Output of a DFT surrogate

| compound | functional | remark | estimated E_g (with band tails) [eV] |
|---|---|---|---|
| non-crystalline SiTiO<sub>x</sub>N<sub>y</sub> (Si:Ti = 95:5, O:N = 95:5) | ML-HSE06 hybrid DFT | a learned potential made the glass | 4.4 |